These calculated values have been blurred a little, so none is exact

Compound & Case & Functional & Stabilization energy of the pair in Ga_Al(0) + Si_Al(-1) → Ga_Al–Si_Al(-1) [eV] \\
\hline
θ-Al2O3 & Si substituting for Al paired with the Ga_Al substitutional defect at nearest-neighbour distance & approximate HSE06 & 0.73 \\